Sample: the Gd-Al-Cu compound GdAl2Cu2. Known ML-estimated volume per atom: 17.19 Å^3.

Thanks — so CuEu2Te2Se2O14 has an ML-estimated volume per atom of 14.33 Å³, right?

# ML-estimated atomic volume of Y2Sr2Si4CO16: 13.03 Å³

K1.7Li0.3ZnSi4O10, ML-estimated atomic volume Ω: 13.93 Å³ (RT)